All values below are estimates from a machine-learned model of what the named method would give, not calculations or measurements. Some random noise has been added.

System: the defect in diamond-cubic Ge (Fd-3m) made by adding fluorine at an interstitial site to the SbV cluster; functional: ML-HSE06; interstitial binding energy (relative to the existing neutral cluster and a distant neutral interstitial, positive if bound): about 1.8 eV.
Within the ML-HSE06 approximation, the incremental interstitial binding energy for the defect in Si made by adding interstitial zinc to a vacant site bordered by two Al in substitutional positions (remark: all defects neutral) takes the value 3.0 eV.
ML-HSE06 puts the full dissociation energy (cost of separating the cluster into a vacancy and individual dopants, all neutral) for the PBi3V complex in Si-I at about 7.1 eV.
Here the Eb (energy cost of separating the pair) for neutral pair from neutral constituents for Hf on Si's site next to interstitial N in diamond cubic Si (Fd-3m) is given by ML-HSE06 as 2.35 eV.
